Estimates from a network trained on simulations for known or invented materials (not first-principles results)

WB(112)–Ni(001) interface by ML-r2SCAN+rVV10 (remark: this method failed a lab check) -> W_adh (upper limit 2 × metal surface energy) 4.7 J/m2
triclinic Hf2ON2 (space group P1) by ML-r2SCAN, of the electrons alone, at long wavelengths -> birefringence 0.14
hexagonal Ti3Ca2O8 (space group P63mc) by ML-DFT (r2SCAN) -> ρ_calc 3.6 g/cm³
R-3m Bi2Se3(0001) on I4/mmm Th2N2Te(101), fit 2 by ML-r2SCAN+rVV10 with HSE06 band edges -> conduction-band offset (Bi2Se3 minus Th2N2Te) -3.1 eV